Values estimated by a neural network for possibly hypothetical materials:

We ran ML-r2SCAN on Al4As4HgSe in R3m, No. 160 (at 300 K) and found that its CV is 1.6 MJ/(m³ K).
When Sr2ScGaO5 in Cmc21 (at 300 K) is calculated with ML-r2SCAN, the CV is 2.5 MJ/(m³ K).
We ran ML-r2SCAN+U on ZnCoW2O8 in P1 (at 300 K) and found that its CV is 2.7 MJ/(m³ K).
We ran ML-r2SCAN+rVV10 on Ba5CaS6 in C2/m, No. 12 (at 300 K) and found that its CV is 1.3 MJ/(m³ K).
We ran ML-r2SCAN on HfIrSb in F-43m, No. 216 (at 300 K) and found that its CV is 1.9 MJ/(m³ K).
When ClH2Tb in R-3m, No. 166 (at 300 K) is calculated with ML-r2SCAN+rVV10, the CV is 1.7 MJ/(m³ K).
When Ga5N3SSe2 in Pmm2, No. 25 (at 300 K) is calculated with ML-r2SCAN, the CV is 2.0 MJ/(m³ K).
When BaLaMgP2 in Cmc21, No. 36 (at 300 K) is calculated with ML-r2SCAN+rVV10, the CV is 1.4 MJ/(m³ K).